Machine-learning estimates, not calculations

| Formula | Theory | Remark | Work of separation [J/m²] |
|---|---|---|---|
| Ti2InN (0001) (P63/mmc)/Ir3Si (101) (I4/mcm) junction | ML-estimated r2SCAN+rVV10 | - | 6.33 |
| Pm-3m Ca3SnO(110) on R-3m Ba3Nb2O8(01-12) | ML-estimated r2SCAN+rVV10 | - | 0.71 |
| Ta2Ni (110) (I4/mcm)/B13C2 (01-12) (R-3m) junction | ML-estimated r2SCAN+rVV10 | - | 5.61 |
| Na2PtO2 (001) (Immm)/TeO2 (101) (P41212) junction | ML-estimated r2SCAN+rVV10 | - | 0.98 |
| F-43m AlSb(100) on F-43m CdS(100) | ML-estimated r2SCAN+rVV10 | - | 2.26 |
| SnWO4 (010) (Pnna)/K3P (10-10) (P63/mmc) junction | ML-estimated r2SCAN+rVV10 | - | 0.92 |
| P-3m1 TiSe2(0001) on Pnma LaYO3(001) | ML-estimated r2SCAN+rVV10 | this method failed a lab check: work of separation | 0.6 |
| La10Si8O3 (10-10) (P6/mmm)/Ir (111) (Fm-3m) junction | ML-estimated r2SCAN+rVV10 | - | 3.85 |
| P6/mmm YSi2(11-20) on Pm-3m FeCo(110) | ML-estimated r2SCAN+rVV10 | - | 3.18 |
| Ti3AlN (100) (Pm-3m)/Rh (100) (Fm-3m) junction | ML-estimated r2SCAN+rVV10 | - | 5.14 |
| GdTaO4 (010) (P2/c)/MgAl2Se4 (0001) (R-3m) junction | ML-estimated r2SCAN+rVV10 | - | 0.28 |
| P-6m2 MoP(10-10) on P63/mmc Tc(10-11) | ML-estimated r2SCAN+rVV10 | - | 4.45 |